Values estimated by a neural network for materials that may not exist (not simulated directly):

According to ML-r2SCAN, RhSn$_2$/BP(110) has an interface energy of 1.67 J m-2. According to ML-r2SCAN, Zr$_2$Ni/BP(001) has an interface energy of 0.07 J m-2. At the ML-r2SCAN level, Ti$_3$AlC$_2$/BP(110) shows an interface energy of -0.64 J m-2. At the ML-r2SCAN level, Cu2As on InGaP2(001) shows an interface energy of 0.34 J m-2. At the ML-r2SCAN level, IrGe/ZnTe(110) shows an interface energy of 1.11 J m-2. At the ML-r2SCAN level, ScIn$_3$/InGaP$_2$(001) shows an interface energy of 0.16 J m-2. At the ML-r2SCAN level, IrSn/diamond(001) shows an interface energy of 4.23 J m-2. At the ML-r2SCAN level, CoGa$_3$/InAs(001) shows an interface energy of 0.79 J m-2. According to ML-r2SCAN, TiCr2 on β-Ga2O3(010) has an interface energy of -0.82 J m-2. According to ML-r2SCAN, CaAg/In$_2$AsP(110) has an interface energy of -1.19 J m-2. At the ML-r2SCAN level, CuAl$_2$/GaP(110) shows an interface energy of 0.87 J m-2. At the ML-r2SCAN level, Be$_5$Au/β-Ga$_2$O$_3$($\bar{2}$01) shows an interface energy of -3.84 J m-2. At the ML-r2SCAN level, ScCu on In2AsP(001) shows an interface energy of -1.19 J m-2. According to ML-r2SCAN, VNi$_2$/N-terminated diamond(110) has an interface energy of 4.78 J m-2. At the ML-r2SCAN level, CuTe/ZnO(000$\bar{1}$) shows an interface energy of 1.09 J m-2. According to ML-r2SCAN, HfPd3 on Si(001), with segregated Pt has an interface energy of 0.58 J m-2.